{"formula": "P14H14Ag2O4Ta", "sg": "P-1", "xc": "ML-r2SCAN+rVV10", "effective mass of a hole (m*h) [mₑ]": 4.7}
{"formula": "La3ScSe6 (lanthanum scandium selenide)", "sg": "Pnnm", "xc": "ML-r²SCAN", "average lattice thermal conductivity κL at 300 K without isotope scattering (Boltzmann transport equation, r2SCAN) [W/(m K)]": 1.50}
{"formula": "SnWO4", "sg": "I41/a", "case": "Sn migration by the vacancy mechanism, charge: 2, path: the easiest", "xc": "ML-r2SCAN on a learned potential's paths", "diffusion barrier [eV]": 1.31}
{"formula": "amorphous tantalum strontium oxide (Ta0.74Sr0.26O2.11)", "xc": "ML-r²SCAN", "remark": "a learned potential made the glass", "low-frequency dielectric constant": 16.5}